Machine-learning estimates, not calculations

estimated HSE06 predicts that the Al_Hf-Mn_Hf complex in monoclinic HfO2 (remark: shallow levels aren't counted) has a E(-2/-3) − E_VBM of 3.11 eV.